These calculated values have been blurred a little, so none is exact

monoclinic HfO2, 1NN complex of a vacancy left by a missing O atom with one N atom in place of a host O atom
functional: approximate HSE06
remark: at or just beyond a band edge in HSE06
ε(-2/-3) − E_V: 5.96 eV

crystalline InGaZnO4, with Ga and Zn ordered in rows, Zn_Ga substitutional defect as a nearest neighbour of Ga at a site normally held by Zn
functional: approximate HSE06
ε(+1/0) − E_V: -0.18 eV

Hf0.5Zr0.5O2 in hafnia's polar orthorhombic form, with Hf and Zr in alternate (001) planes, Al on Hf's site next to Ga on Hf's site
functional: approximate HSE06
remark: some electrons of Al_Hf–Ga_Hf(-4) may be the host's own; Al_Hf–Ga_Hf(-4) may not be converged
energy of the -2/-4 transition above the valence band top: 5.09 eV

bulk 2H-MoS2, substitutional selenium on the sulfur sublattice beside fluorine replacing a sulfur atom
functional: approximate HSE06
remark: F_S–Se_S(0) has its parts in two layers
transition level above valence band (+1/0): 0.24 eV

α-quartz SiO2, Ge on Si's site next to N on O's site
functional: approximate HSE06
0/-1 level relative to the VBM: 3.41 eV

bixbyite Y2O3, substitutional Hf on the Y sublattice paired with a vacant Y site
functional: approximate HSE06
remark: the host may rearrange around Hf_Y–v_Y(+1)
position of the +1/-2 level above the VBM: 0.79 eV

rutile SnO2, N on O's site
functional: approximate HSE06
remark: N_O(+5) can rearrange into a lower defect; N_O(+5) may not be converged; N_O(+4) may not be converged; the host may rearrange around N_O(+4); the host may rearrange around N_O(+5)
ε(+5/+4) − E_V: 0.68 eV

diamond cubic Si, single N interstitial paired with the C interstitial at nearest-neighbour distance
functional: approximate HSE06
transition level for 0/-1 relative to the VBM: 0.91 eV

diamond, single N atom replacing C and substitutional Al on the C site side by side
functional: approximate HSE06
position of the -1/-2 level above the VBM: 4.96 eV

zinc-blende BN, Mg on B's site next to a vacancy of B
functional: approximate HSE06
remark: Mg_B–v_B(0) can rearrange into a lower defect; Mg_B–v_B can rearrange into a lower defect
ε(0/-1) − E_V: 1.48 eV

orthorhombic Si2N2O, B at a Si site paired with a H atom at an interstitial site
functional: approximate HSE06
+1/0 level relative to the VBM: 0.05 eV

wurtzite GaN (P63mc), interstitial F next to interstitial F
functional: approximate HSE06
remark: the host may rearrange around F_i–F_i(+2); a lower state of F_i–F_i(+2) may be missing; the host may rearrange around F_i–F_i(+1)
thermodynamic +2/+1 level above the valence band: 0.89 eV

4H-SiC (P63mc), nearest-neighbor pair of a V_C vacancy and a S_C substitution
functional: approximate HSE06
remark: S_C–v_C(+4) may not be converged
ε(+4/+3) above the valence band maximum: 0.22 eV

rock-salt MgO, Ti at a site normally held by Mg in the first coordination shell of a single H interstitial
functional: approximate HSE06
ε(0/-1) above the valence band maximum: 5.7 eV

monoclinic ZrO2 (P21/c), Y occupying one Zr site next to the C-on-O substitution
functional: approximate HSE06
energy of the +2/0 transition above the valence band top: 3.64 eV

α-Al2O3, N on O's site
functional: approximate HSE06
remark: N_O(+4) may not be converged
transition level above valence band (+4/+3): 0.14 eV

germanium, vacant Ge site beside P on the Ge site
functional: approximate HSE06
thermodynamic charge transition level (-1/-2) from the valence band: 0.05 eV

bixbyite Sc2O3, complex of N in place of one O atom and Si at a Sc site
functional: approximate HSE06
remark: N_O–Si_Sc(+6) may not be converged; the host may rearrange around N_O–Si_Sc(+6)
transition level for +6/+5 relative to the VBM: 0.96 eV

wurtzite AlN (P63mc), Ga on the Al sublattice with the Mg-on-Al substitution as its nearest neighbour
functional: approximate HSE06
E(0/-1) − E_VBM: 0.13 eV

zinc-blende ZnTe, first-neighbour pair formed by the Te vacancy and one Cl atom in place of a host Te atom
functional: approximate HSE06
remark: the host may rearrange around Cl_Te–v_Te(+1); the host may rearrange around Cl_Te–v_Te(-1)
transition level above valence band (+1/-1): 1.15 eV

tetragonal SrTiO3, iron substituting for titanium paired with a V_O vacancy
functional: approximate HSE06
remark: sensitive to the host's soft mode; the perfect host can distort, which the reference lacks
thermodynamic +3/+2 level above the valence band: 0.6 eV

bixbyite In2O3, nearest-neighbor pair of an oxygen interstitial and a titanium atom occupying an indium site
functional: approximate HSE06
+2/+1 level, VBM-referenced: 0.96 eV